| Formula | Symmetry | System | Method | Surface energy σ [J/m²] |
|---|---|---|---|---|
| Al3C3Mo4Sc2 | Cmcm, no. 63 | (111)-oriented surface | ML-r2SCAN meta-GGA | 2.12 |
| FeSiY | Pnma, no. 62 | (100)-oriented surface | ML-r2SCAN meta-GGA | 1.69 |
| F3H2HgNZn | Cmc21, no. 36 | (112)-oriented surface | ML-r2SCAN meta-GGA | 0.30 |
| Cr4TbZr8 | I4/mmm, no. 139 | (110)-oriented surface | ML-r2SCAN meta-GGA | 1.72 |
| LaO6TaTe | P-1, no. 2 | (100)-oriented surface | ML-r2SCAN meta-GGA | 0.58 |
| In4LiPd3 | Im-3m, no. 229 | (110)-oriented surface | ML-r2SCAN meta-GGA | 0.77 |
| Pd3Ru | P4/mmm | (212) surface | ML-r2SCAN meta-GGA | 1.84 |
| Ga2GePd2 | Fddd, no. 70 | (111)-oriented surface | ML-r2SCAN meta-GGA | 0.81 |